According to ML-r2SCAN+rVV10, the cadmium beryllium sulfide CdBe2S3 (Cmc21) has a formation energy of -1.07 eV/atom.
According to ML-r2SCAN+rVV10, Re(0001) on MgB2(10−11) (aluminium diboride structure) (remark: this method failed a lab check) has a work of separation of 3.71 J/m².
At the ML-r2SCAN with HSE06 band edges level, a Zr dopant on a Np site in Gd3KNa2NpO8 (P-1) (remark: further charges may be stable) shows a transition level above valence band (+1/0) of 0.84 eV.
According to ML-r2SCAN+rVV10 with HSE06 band edges, rhombohedral Ti2O3(0001) on tetragonal Cu2ZnGeS4(103) (remark: this method failed a lab check) has an electron barrier of 0.72 eV.
At the ML-r²SCAN level, OTe3Y4(01-18) (R-3m) shows a work function of 2.87 eV.
At the ML-r²SCAN level, intermetallic InPd2 (Fd-3m) shows a resistivity at 300 K of 12.9 μΩ cm.
At the ML-r2SCAN with HSE06 band edges level, a F dopant on a S site in sodium copper titanium sulfide NaCuTiS3 (Pnma) (remark: further charges may be stable) shows a transition level above valence band (+1/0) of 0.75 eV.
According to ML-r²SCAN, ZrPt3 on top of CdS(000-1) has an interface energy of 0.95 J/m².
According to ML-PBEsol, AgBa3C10Cr9N3Zr2(001) (P4/mmm) has a work function of 1.94 eV.
According to ML-r2SCAN+rVV10 with HSE06 band edges, a Pb(111)/Cu2O(111) stack has an electron barrier of 0.90 eV.
According to ML-r2SCAN+rVV10, the copper germanide Cu8Ge (Cmcm) has a shear modulus of 51 GPa.
According to ML-PBEsol, the (100) surface plane of rubidium cobalt oxide RbCoO2 (Pna21) has a surface energy of 0.43 J/m2.
At the ML-HSE06 level, intermetallic Zr4In2CuPt3 (Cmmm) shows an estimated band gap of 0.00 eV.
At the ML-r²SCAN level, As2F7HfPr3 (P-3) shows a hole mass of 0.55 m_e.
According to ML-r2SCAN with HSE06 band edges, a Ge dopant on a Sb site in magnesium tantalum iridium antimonide MgTa2Ir3Sb3 (Cc) (optimal growth conditions for forming the defect) (remark: further charges may be stable) has a formation energy with Fermi level in mid gap of 0.01 eV.
According to ML-r2SCAN+rVV10, rock-salt LiF(100) on an orthorhombic TiP2S6(100) substrate (remark: this method failed a lab check) has a work of separation of 0.12 J/m².
According to ML-r2SCAN+rVV10, Cs5SnSb3 (P21/c) has an electron effective mass of 1.47 m_e.
According to ML-PBEsol, the (10-11) surface plane of rubidium indium sulfide RbInS2 (R-3m) has an ionization potential of 4.41 eV.
According to ML-r2SCAN with HSE06 band edges, LaGa2 on top of Si(111), with Se segregation (remark: this method failed a lab check) has an electron barrier of 0.41 eV.
According to ML-r2SCAN+rVV10 with HSE06 band edges, B1 NaI(100) on a rhombohedral CdCl2(0001) substrate has a valence offset (film less substrate) of 2.80 eV.
At the ML-r²SCAN level, ZrH on β-Ga2O3(-201) shows an interface energy of -4.43 J/m².
At the ML-r²SCAN level, AlCo4CuGaSn26(112) (Immm) shows a work function of 4.24 eV.
At the ML-r2SCAN+rVV10 with HSE06 band edges level, P4/nmm Bi2OS2(001) on Fm-3m CdF2(110) shows a valence offset (film less substrate) of 3.47 eV.
At the ML model of a dielectric-dependent hybrid + SOC level, the β-Ga0.75Al1.25O3–β-Ga1.25Al0.75O3 heterointerface, strained to β-Al1.5Ga0.5O3 (010) (remark: this method failed a lab check) shows an electron barrier from the first layer into the second of -0.57 eV.